Output of a DFT surrogate for possibly hypothetical materials (not first-principles results).

| Formula | Functional | Remark | Formation energy relative to the pure elements [eV/atom] |
|---|---|---|---|
| amorphous hafnium-cobalt-aluminum alloy (53 at.% Hf, 28 at.% Co and 19 at.% Al) | ML-r²SCAN | a learned potential made the glass | -0.20 |
| a-Mg35.4Ga8.7W1.8O54 | ML-r²SCAN+rVV10 | a learned potential made the glass | -2.65 |
| amorphous gallium-germanium-arsenic alloy (80 at.% Ga, 14 at.% Ge and 6 at.% As) | ML-r²SCAN+rVV10 | a learned potential made the glass | 0.11 |
| a-Si33.4Zr4.6O34.1N27.9 | ML-r²SCAN+rVV10 | a learned potential made the glass | -2.08 |
| amorphous silicon-antimony-selenium (37 at.% Si, 10 at.% Sb and 53 at.% Se) | ML-r²SCAN+rVV10 | a learned potential made the glass | -0.25 |
| a-Sr22Zr18.7O59.3 | ML-r²SCAN+rVV10 | a learned potential made the glass | -3.44 |
| a-Ta17.4Te13.1O69.6 | ML-r²SCAN+rVV10 | a learned potential made the glass | -2.27 |
| a-Zr17.7Y12Ti5.7O64.7 | ML-r²SCAN+rVV10 | a learned potential made the glass | -3.71 |
| amorphous iron-nickel-aluminum alloy (54 at.% Fe, 35 at.% Ni and 11 at.% Al) | ML-r²SCAN | a learned potential made the glass | -0.04 |
| amorphous gallium-silicon-tellurium-sulfur (26 at.% Ga, 30 at.% Si, 24 at.% Te and 20 at.% S) | ML-r²SCAN+rVV10 | a learned potential made the glass | -0.21 |
| amorphous titanium-antimony-selenium (21 at.% Ti, 14 at.% Sb and 65 at.% Se) | ML-r²SCAN+rVV10 | a learned potential made the glass | -0.71 |
| a-BN:H (48 at.% B, 32 at.% N and 20 at.% H, density 2.744 g/cm³) | ML-r²SCAN+rVV10 | a learned potential made the glass | -0.47 |
| amorphous cobalt-boron (57 at.% Co and 43 at.% B) | ML-r²SCAN | a learned potential made the glass | -0.04 |
| a-Ta14.1Hf10.8Zr7.8O57.2N10.1 | ML-r²SCAN+rVV10 | a learned potential made the glass | -3.11 |
| amorphous Ge13P8Se79 | ML-r²SCAN+rVV10 | a learned potential made the glass | -0.04 |
| amorphous tantalum-antimony-phosphorus-selenium (6 at.% Ta, 10 at.% Sb, 10 at.% P and 74 at.% Se) | ML-r²SCAN+rVV10 | a learned potential made the glass | -0.14 |
| amorphous Ge32Sn24In24Zn20 oxide | ML-r²SCAN+rVV10 | a learned potential made the glass | -1.73 |
| amorphous La68Hf22Y10 oxynitride with 64% N | ML-r²SCAN+rVV10 | a learned potential made the glass | -2.30 |
| a-Ge27.6B6.9O65.5 | ML-r²SCAN+rVV10 | a learned potential made the glass | -1.86 |
| a-Ti19Zr8Hf6.3O66.7 | ML-r²SCAN+rVV10 | a learned potential made the glass | -3.48 |
| amorphous Hf59Nb20Al11Mg10 oxide | ML-r²SCAN+rVV10 | a learned potential made the glass | -3.43 |
| amorphous Zr51Si49 oxynitride with 31% N | ML-r²SCAN+rVV10 | a learned potential made the glass | -2.65 |
| amorphous Te49Ta43Ti8 oxide | ML-r²SCAN+rVV10 | a learned potential made the glass | -2.16 |
| a-Si21.8Al21O21.2N36 | ML-r²SCAN+rVV10 | a learned potential made the glass | -1.85 |
| amorphous indium-selenium (15 at.% In and 85 at.% Se) | ML-r²SCAN+rVV10 | a learned potential made the glass | -0.13 |
| amorphous indium-tellurium-selenium (21 at.% In, 12 at.% Te and 67 at.% Se) | ML-r²SCAN+rVV10 | a learned potential made the glass | -0.24 |
| a-Ti13.8Al10.8Nb9.1O66.4 | ML-r²SCAN+rVV10 | a learned potential made the glass | -3.13 |
| a-SiN0.562 | ML-r²SCAN | a learned potential made the glass | -0.46 |
| amorphous Zr50Ni32Si18 oxide | ML-r²SCAN+rVV10 | a learned potential made the glass | -3.09 |
| amorphous Si86Mo14 oxide | ML-r²SCAN+rVV10 | a learned potential made the glass | -2.87 |
| amorphous germanium-antimony-tellurium-selenium (45 at.% Ge, 11 at.% Sb, 37 at.% Te and 7 at.% Se) | ML-r²SCAN+rVV10 | a learned potential made the glass | 0.06 |
| amorphous indium-antimony-selenium (19 at.% In, 23 at.% Sb and 58 at.% Se) | ML-r²SCAN+rVV10 | a learned potential made the glass | -0.37 |